Estimates for ideal, clean interfaces

P4/mmm TaRu(111) on P-4m2 InGaSb2(100) [zincblende (110)] by ML-predicted r²SCAN+rVV10 (remark: this method failed a lab check: work of separation) -> work of separation 3.1 J/m²
Pm-3m KMgF3(110) on P-4m2 Si3Ge(112) [diamond structure (110)] by ML-predicted r²SCAN+rVV10 -> work of separation 0.9 J/m²
cubic V3Si(100) on cubic VN(100) by ML-predicted r²SCAN+rVV10 -> work of separation 3 J/m²
orthorhombic Nb3B4(101) on anti-ThCr2Si2-type La2BiO2(101) by ML-predicted r²SCAN+rVV10 -> work of separation 2.1 J/m²
fcc Co(110) on tetragonal CaHCl(001) by ML-predicted r²SCAN+rVV10 (remark: this method failed a lab check: work of separation) -> work of separation 0.4 J/m²
hexagonal WN(0001) on cubic Fe(100) by ML-predicted r²SCAN+rVV10 -> work of separation 5.5 J/m²
Pm-3n Mo3Ge(110) on I-43m Pd16S7(110) by ML-predicted r²SCAN+rVV10 -> work of separation 4 J/m²
hexagonal HfB2(10-11) on cubic RbCaF3(100) by ML-predicted r²SCAN+rVV10 (remark: this method failed a lab check: work of separation) -> work of separation 1.3 J/m²
rhombohedral MoB2(10-11) on cubic LaPd3(100) by ML-predicted r²SCAN+rVV10 -> work of separation 3.6 J/m²
fcc Pt(111) on hexagonal Pt2Ge(10-10) by ML-predicted r²SCAN+rVV10 -> work of separation 3.4 J/m²
orthorhombic Ir2Si(100) on cubic SrTl(110) by ML-predicted r²SCAN+rVV10 -> work of separation 2.9 J/m²
Pm-3m YbPd(110) on P63/mmc BaAgSb(10-10) by ML-predicted r²SCAN+rVV10 (remark: this method failed a lab check: work of separation) -> work of separation 1.1 J/m²
rhombohedral Pt3Te4(0001) on tetragonal CsN3(110) by ML-predicted r²SCAN+rVV10 (remark: this method failed a lab check: work of separation) -> work of separation 0.1 J/m²
trigonal TiTe2(0001) on cubic BP(111)B by ML-predicted r²SCAN+rVV10 (remark: this method failed a lab check: work of separation) -> work of separation 0.4 J/m²
Au(001)/TiSi-terminated Ti5Si3(10−11) (Mn5Si3 type) by ML-predicted r²SCAN+rVV10 (remark: this method has passed no lab check, and failed one on pairs that react) -> work of separation 3.2 J/m²
Sb(0001)/PbO(001) (litharge type) by ML-predicted r²SCAN+rVV10 (remark: this method failed a lab check: a work of adhesion's change between two substrates) -> work of separation 0.3 J/m²
P21/m Pt6Si5(001) on P-3m1 SrMg2Sb2(0001) by ML-predicted r²SCAN+rVV10 (remark: this method failed a lab check: work of separation) -> work of separation 1.7 J/m²
P-3m1 PtSe2(0001) on P6222 NbGe2(0001) by ML-predicted r²SCAN+rVV10 -> work of separation 1 J/m²
defect chalcopyrite ZnIn2Se4(100) on tetragonal BaHfN2(001) by ML-predicted r²SCAN+rVV10 -> work of separation 0.5 J/m²
P212121 Ag2GeO3(010) on I4/mcm KInTe2(110) by ML-predicted r²SCAN+rVV10 -> work of separation 1 J/m²
L12 ScRh3(110) on tetragonal Sn(100) by ML-predicted r²SCAN+rVV10 -> work of separation 3.6 J/m²
Mo(110)/WC-terminated W2C(110) (ζ-Fe2N type) by ML-predicted r²SCAN+rVV10 (remark: this method has passed no lab check, and failed one on pairs that react) -> work of separation 5.2 J/m²
P6/mmm ScB2(10-11) on R32 Ni3S2(10-11) by ML-predicted r²SCAN+rVV10 -> work of separation 2.5 J/m²
I41/amd MoB(001) on R-3m Bi(01-12) by ML-predicted r²SCAN+rVV10 -> work of separation 1.7 J/m²